Surrogate-model predictions

zinc-blende GaAs (F-43m), Li replacing Ga neighboring B replacing Ga (LiGa–BGa)
functional: estimated HSE06
pair binding energy (neutral defects, positive means attraction): 0.14 eV

monoclinic ZrO₂ (P2₁/c), K interstitial defect neighboring F replacing O (Kᵢ–F_O)
functional: estimated HSE06
pair binding energy (F_O[0] + Kᵢ[0] → (F_O-Kᵢ)[0], positive means attraction): 0.43 eV

beta-SiC, Cl interstitial defect neighboring S replacing C (Clᵢ–S_C)
functional: surrogate HSE06
pair binding energy (Fermi level in the middle of the gap, positive means attraction): -0.86 eV

zinc-blende GaP (F-43m), diffusion of interstitial Zr, charge state +2
functional: estimated r2SCAN
migration barrier: 1.74 eV

zircon-type ZrSiO₄, Mg replacing Si neighboring Be replacing Si (MgSi–BeSi)
functional: ML-HSE06
remark: shallow levels aren't counted
ε(2−/3−) − E_v: 2.35 eV

β-Ga₂O₃ (C2/m), diffusion of interstitial I, charge state -1
functional: ML-predicted r2SCAN
migration barrier: 0.67 eV

zinc-blende BN, Ti replacing B neighboring Ge replacing B (TiB–GeB)
functional: ML-estimated HSE06
pair binding energy (Ge_B[1+] + Ti_B[1+] → (Ge_B-Ti_B)[2+], positive means attraction): -0.72 eV

zinc-blende InP (F-43m), C interstitial defect neighboring Se replacing P (Cᵢ–Se_P)
functional: estimated HSE06
pair binding energy (Se_P[1+] + Cᵢ[1−] → (Se_P-Cᵢ)[0], positive means attraction): 0.54 eV